{"formula": "silicon-tellurium-selenium glass (10 at.% Si, 18 at.% Te and 72 at.% Se)", "xc": "ML-r2SCAN+rVV10", "remark": "a learned potential made the glass", "formation energy per atom (E_form) [eV per atom]": -0.05}
{"formula": "hexagonal LiF", "sg": "P63mc, No. 186", "xc": "ML-r²SCAN", "bulk elastic modulus [GPa]": 56}
{"formula": "germanium-arsenic-selenium-sulfur glass (9 at.% Ge, 20 at.% As, 63 at.% Se and 8 at.% S)", "xc": "ML-r2SCAN+rVV10", "remark": "a learned potential made the glass", "E [GPa]": 13.5}
{"formula": "ZrCrIn5", "sg": "P4/mmm", "xc": "ML-r²SCAN", "E_f [eV per atom]": -0.13}
{"formula": "In0.6875Ga0.3125As/AlAs0.25Sb0.75 on In0.625Al0.375As(001)", "xc": "ML-HSE06+SOC", "remark": "this method failed a lab check", "VBO (In0.6875Ga0.3125As relative to AlAs0.25Sb0.75) [eV]": -0.18}
{"formula": "trigonal Y3Rh2Ir", "sg": "P-3m1, No. 164", "xc": "ML-r²SCAN", "E_f [eV per atom]": -0.89}
{"formula": "SrSnO3/AgTaO3 on SrTiO3(001)", "xc": "an ML model of a dielectric-dependent hybrid+SOC", "remark": "this method failed a lab check", "CBO (AgTaO3 relative to SrSnO3) [eV]": -0.22}
{"formula": "monoclinic VZn3Mo7PtN4", "sg": "P2/m, No. 10", "xc": "ML-r²SCAN", "bulk elastic modulus [GPa]": 253}
{"formula": "tetragonal BaY2", "sg": "I4/mmm, No. 139", "xc": "ML-r²SCAN", "E_f [eV per atom]": 0.12}
{"formula": "Sr6Pb12(OH)4S15Br2", "sg": "Cm", "xc": "ML-r2SCAN and HSE06", "electronic dielectric constant": 6.66}
{"formula": "Ge2As3 glass", "xc": "an ML model of a learned potential", "mass density [g/cm³]": 4.82}
{"formula": "orthorhombic Mn3O5(OH)", "sg": "Pnma, No. 62", "xc": "ML-r2SCAN+rVV10", "predicted VBM–CBM gap [eV]": 0.63}
{"formula": "Be2AlO2N", "sg": "P63mc", "xc": "ML-r²SCAN", "m_e* [m_0]": 0.47}
{"formula": "Si18.8Hf9.8Ti7.5La1.5O38.7N23.7 glass", "xc": "ML-r2SCAN+rVV10", "remark": "a learned potential made the glass", "mass density [g/cm³]": 5.10}
{"formula": "TiAl-terminated Ti3AlN(001) (antiperovskite structure)–NiAl(110) interface", "xc": "ML-r2SCAN+rVV10", "remark": "this method failed a lab check", "ideal work of separation [J/m2]": 3.04}
{"formula": "tetragonal Sm7YBe8Al8O32(100) surface", "sg": "I4mm, No. 107", "xc": "an ML model of the study of adsorption in HSE06+D4 (starting from r2SCAN's structures)", "E_ads of OH (HSE06+D4) [eV]": 0.27}